Output of a DFT surrogate (not first-principles results)

When InAgTeS (P21) is calculated with ML-r2SCAN+rVV10 shifted to the HSE06 gap, the direct absorption onset at α = 1 μm⁻¹ is 1.37 eV.
We ran ML-r2SCAN on YIr<sub>2</sub>Ge<sub>2</sub> (yttrium iridium germanide) (P4/nmm) and found that its vibrational Helmholtz energy A<sub>vib</sub> at 600 K is -176 meV per atom.
We ran ML-r2SCAN+U on Fe<sub>4</sub>TiHfGe<sub>2</sub>O<sub>12</sub> (P-1) and found that its hydrostatic pressure coefficient of the energy gap is -7 meV/GPa.
We ran ML-r2SCAN on intermetallic V<sub>4</sub>Rh<sub>3</sub>Pt<sub>2</sub> (C2/m) and found that its largest principal plasma frequency is 3.08 eV.
When Co<sub>10</sub>GaB<sub>3</sub> (cobalt gallium boride) (Fm-3m) is calculated with ML-r2SCAN, the imaginary permittivity ε″ at 633 nm is 22.2.
We ran ML-r2SCAN on intermetallic CoRhGa<sub>2</sub> (P4/mmm) and found that its opaque-surface solar absorptance α<sub>sol</sub> is 47.2 %.
When La3Mg7Si4 (C2/m) is calculated with ML-r2SCAN, the average elastic wave velocity v<sub>m</sub> is 3.83 km s⁻¹.
When Y<sub>3</sub>AgO (yttrium silver oxide) (Cmcm) is calculated with ML-r2SCAN, the optical reflectivity R at 650 nm is 54.1 %.